Learned estimates of DFT results for possibly hypothetical materials (not calculations).

formula	functional	remark	result
SrCeN₂(101̄4) [R3̄m]/GaAs(111)B [F4̄3m]	ML-r2SCAN+rVV10 with HSE06 band edges	-	valence band discontinuity ΔE_v (positive if higher in SrCeN₂) -1.08 eV
SiSe₂(110) [Ibam]/Ba₃In₂O₆(001) [I4/mmm]	ML-r2SCAN+rVV10 with HSE06 band edges	-	valence band discontinuity ΔE_v (positive if higher in SiSe₂) -1.07 eV
BaF₂(111) [Fm3̄m]/ZnSe(100) [F4̄3m]	ML-r2SCAN+rVV10 with HSE06 band edges	-	valence band discontinuity ΔE_v (positive if higher in BaF₂) -4.52 eV
BaSnO₃(100) [Pm3̄m]/CaPtO₃(110) [Cmcm]	ML-r2SCAN+rVV10 with HSE06 band edges	-	valence band discontinuity ΔE_v (positive if higher in BaSnO₃) -1.39 eV
R-3m Ba2NF(0001) on P-3m1 Er2O2Se(0001), fit 2	ML-r2SCAN+rVV10 with HSE06 band edges	4f levels left out	valence band discontinuity ΔE_v (positive if higher in Ba₂NF) 0.96 eV
RbSmS₂(101̄4) [R3̄m]/GdAlO₃(110) [Pnma]	ML-r2SCAN+rVV10 with HSE06 band edges	4f levels left out	valence band discontinuity ΔE_v (positive if higher in RbSmS₂) 2.08 eV
CaSnO₃(001) [Pnma]/Ca₃BiN(110) [Pm3̄m]	ML-r2SCAN+rVV10 with HSE06 band edges	-	valence band discontinuity ΔE_v (positive if higher in CaSnO₃) -4.23 eV
TiO₂(100) [P4₂/mnm]/ScNiSb(110) [F4̄3m]	ML-r2SCAN+rVV10 with HSE06 band edges	-	valence band discontinuity ΔE_v (positive if higher in TiO₂) -3.03 eV
Dy₂O₃(110) [Ia3̄]/MoTe₂(0001) [P6₃/mmc]	ML-r2SCAN+rVV10 with HSE06 band edges	4f levels left out	valence band discontinuity ΔE_v (positive if higher in Dy₂O₃) -1.12 eV
MgIn₂S₄(100) [Fd3̄m]/Ta₃N₅(001) [Cmcm]	ML-r2SCAN+rVV10 with HSE06 band edges	-	valence band discontinuity ΔE_v (positive if higher in MgIn₂S₄) -0.95 eV
MgO(100) [Fm3̄m]/MgTiO₃(101̄4) [R3̄]	ML-r2SCAN+rVV10 with HSE06 band edges	-	valence band discontinuity ΔE_v (positive if higher in MgO) 1.07 eV
WS₂(0001) [P6₃/mmc]/CuGaS₂(110) [I4̄2d]	ML-r2SCAN+rVV10 with HSE06 band edges	-	valence band discontinuity ΔE_v (positive if higher in WS₂) 0.57 eV
HfZrO₄(001) [P2₁] [ferroelectric hafnia (100)]/CdSe(112̄0) [P6₃mc]	ML-r2SCAN+rVV10 with HSE06 band edges	-	valence band discontinuity ΔE_v (positive if higher in HfZrO₄) -2.32 eV
Ca₃SnO(110) [Pm3̄m]/Cu₂ZnSnS₄(100) [I4̄]	ML-r2SCAN+rVV10 with HSE06 band edges	-	valence band discontinuity ΔE_v (positive if higher in Ca₃SnO) 1.06 eV
Fm-3m CdO(100) on Fm-3m ZrO2(110)	ML-r2SCAN+rVV10 with HSE06 band edges	-	valence band discontinuity ΔE_v (positive if higher in CdO) 0.07 eV
LiI(110) [Fm3̄m]/ZrSe₂(0001) [P3̄m1], fit 2	ML-r2SCAN+rVV10 with HSE06 band edges	-	valence band discontinuity ΔE_v (positive if higher in LiI) -0.36 eV
Fm-3m RbCl(110) on Fm-3m NiO(100)	ML-r2SCAN+rVV10 with HSE06 band edges	-	valence band discontinuity ΔE_v (positive if higher in RbCl) -2.07 eV
I-4 Hg2GeSe4(001) on I4/mmm Sr2TiO4(001)	ML-r2SCAN+rVV10 with HSE06 band edges	-	valence band discontinuity ΔE_v (positive if higher in Hg₂GeSe₄) 0.75 eV
Fm-3m BaO(100) on P4/nmm AgLaOS(001), fit 2	ML-r2SCAN+rVV10 with HSE06 band edges	-	valence band discontinuity ΔE_v (positive if higher in BaO) -0.54 eV
La₂O₃(0001) [P3̄m1]/BaTe₃(100) [P4̄2₁m]	ML-r2SCAN+rVV10 with HSE06 band edges	-	valence band discontinuity ΔE_v (positive if higher in La₂O₃) -1.40 eV
LaOF(001) [P4/nmm]/InSb(100) [F4̄3m]	ML-r2SCAN+rVV10 with HSE06 band edges	-	valence band discontinuity ΔE_v (positive if higher in LaOF) -3.33 eV
I4/mmm Ca4Bi2O(001) on Fd-3m Ca2Ta2O7(100)	ML-r2SCAN+rVV10 with HSE06 band edges	-	valence band discontinuity ΔE_v (positive if higher in Ca₄Bi₂O) 3.02 eV
CaO₂H₂(0001) [P3̄m1]/MgTiO₃(011̄2) [R3̄], fit 3	ML-r2SCAN+rVV10 with HSE06 band edges	-	valence band discontinuity ΔE_v (positive if higher in CaO₂H₂) -0.72 eV
SrTiN₂(001) [P4/nmm]/CdP₂(100) [Pna2₁]	ML-r2SCAN+rVV10 with HSE06 band edges	-	valence band discontinuity ΔE_v (positive if higher in SrTiN₂) 0.01 eV